The following values are all machine-learning estimates of the named functional's results, rather than calculations or measurements. Some random noise has been added.

What does surrogate r2SCAN give for the interface segregation energy (lowest-energy interface site minus semiconductor bulk site) of Sb substituting for Si placed at the YRh5-on-Si(110) interface (remark: an idealized interface)? -1.5 eV.
Q: What is the surrogate r2SCAN segregation energy per atom (most stable interface position minus a position inside the semiconductor) for an interstitial Na atom at the buried interface of Re-covered Si(110) (remark: an idealized interface)? A: -2.1 eV.
The surrogate r2SCAN number for the interface segregation energy (lowest-energy interface site minus semiconductor bulk site) of one Mg atom in place of a host Ge atom at the Zr2Si (relaxed from COD 2310931)/Ge(001) interface (remark: an idealized interface) is -1.4 eV.
System: As at a site normally held by Si at the interface that Si(111) forms with TiGe2 (remark: an idealized interface); functional: surrogate r2SCAN; dopant segregation energy (best interface site relative to the semiconductor interior, negative if the interface is preferred): -0.56 eV.
Here the bulk-to-interface segregation energy for Cr at an interstitial site placed at the Mo3Si-on-Si(110) interface (remark: an idealized interface) is given by surrogate r2SCAN as about -2.7 eV.
For the interfacial dopant segregation energy for As at a site normally held by Si at an interface site in the Zr5Ge3/Si(110) stack (remark: an idealized interface), the surrogate r2SCAN value is -1.48 eV.
The predicted segregation energy (negative when the best interface site is more stable than a site inside the semiconductor) for substitutional C at the plane of contact between ZrC and Si(111) (remark: an idealized interface), using surrogate r2SCAN, is -0.69 eV.
The surrogate r2SCAN interfacial segregation energy for Sb occupying one Si site at the interface that Si(111) forms with Cr (bcc) (remark: an idealized interface) is -0.9 eV.
With surrogate r2SCAN, the dopant segregation energy for an interstitial Sc atom at the interface of Si(001) with an overlayer of Cr3Si (remark: an idealized interface) is -2.31 eV.
The surrogate r2SCAN value of the segregation energy (best interface site versus semiconductor bulk, negative values favour pile-up) for a single N atom replacing Si sitting between the amorphous Ho2Si2O7 film and the Si(001) surface (remark: an idealized interface; a learned potential made the glass) is -1.8 eV.
